These calculated values have been blurred a little, so none is exact

Formula & Space group & System & Method & Result \\
\hline
BN & F-43m & C on N's site next to C on N's site & approximate HSE06 & transition level above valence band (0/-1) 1.85 eV \\
β-Ga$_{2}$O$_{3}$ & C2/m, #12 & zinc-zinc pair ($\mathrm{Zn_{Ga}}$–$\mathrm{Zn_{Ga}}$) & approximate HSE06 & transition level above valence band (-1/-2) 1.07 eV \\